Surrogate-model predictions

Compound & Theory & Work of separation [J/m²] \\
\hline
Ta2B (101)/PtCoO2 (0001) & surrogate r2SCAN+rVV10 & 6.5 \\
IrO2 (101)/PrHg (111) & surrogate r2SCAN+rVV10 & 4.1 \\